Neural-network predictions for materials that may not exist (not first-principles results):

Cu₂Mn₂NiIrGa₂ (P4̄m2) by ML-r2SCAN meta-GGA => rms Fermi velocity 5.1 ×10⁵ m/s